Machine-learning estimates for materials that may not exist.

We ran ML-r2SCAN+U on radium uranium fluoride (Ra₂UF₈) in C2/m, No. 12 and found that its effective hole mass is 40 m₀. We ran ML-r2SCAN+rVV10 on barium thallium potassium bromide (Ba₂Tl₃KBr₆) in C2/m, No. 12 and found that its effective hole mass is 1.84 m₀.